C9H8CrO8 (space group P-1, triclinic) was studied in ML-r2SCAN+rVV10, where its G equals 9.5 GPa.
CaSc4 (space group I4/mmm) was studied in ML-r²SCAN, where its G equals 24.5 GPa.
Within ML-r²SCAN, Cu2SnSbS4 (space group Pmn21) is found to have a G of 21.1 GPa.
Rh4AgB (space group C2/c) was studied in ML-r²SCAN, where its G equals 68 GPa.
Within ML-r2SCAN+U, Nb3O21Pr3SiTe3W (space group P-31c, trigonal) is found to have a G of 41.1 GPa.
Within ML-r²SCAN, La4Ga6GeIr8S3 (space group Cmmm) is found to have a G of 65 GPa.
Within ML-r²SCAN, Cd2N2Sc7Zn (space group Pmma, orthorhombic) is found to have a G of 66 GPa.
Within ML-r²SCAN, Ag3Cu3S4Tl2 (space group P21/c, monoclinic) is found to have a G of 11.0 GPa.
Within ML-r²SCAN, B10FeY2 (space group Pbam, orthorhombic) is found to have a G of 150 GPa.
BaGaNdO4 (space group P212121, orthorhombic) was studied in ML-r²SCAN, where its G equals 56 GPa.
In2Sr (space group P63/mmc, hexagonal) was studied in ML-GGA-PBEsol, where its G equals 27.9 GPa.
YbPd(CO3)2 (space group F-43m) was studied in ML-r²SCAN, where its G equals 30.4 GPa.